Within ML-DFT-r2SCAN, orthorhombic Ti₃CuAu₂ (space group Pmma) is found to have a modulus of elasticity in shear of 51 GPa.
Within ML-r2SCAN+rVV10, the (101) surface of BaPdAl (space group P4/nmm) is found to have a surface energy of 0.6 J m⁻².
Within ML-r2SCAN+rVV10, monoclinic RbAgTe₂ (space group C2/c) is found to have an effective mass of electrons of 0.4 m₀.
orthorhombic ScCr₂BiSe₃S₃ (space group Pna2₁) was studied in ML-rev-vdW-DF2, where its estimated bandgap equals 0.5 eV.